Surrogate-model predictions

Pd4S(100) (P-421c) on top of Pd2B(101) (Pnnm) was studied in ML-estimated r2SCAN+rVV10, where its interfacial work of separation equals 3.78 J m-2. Within ML-estimated r2SCAN+rVV10, Ca3PN(110) (Pm-3m) on top of CoF2(100) (P42/mnm) is found to have an interfacial work of separation of 1.08 J m-2.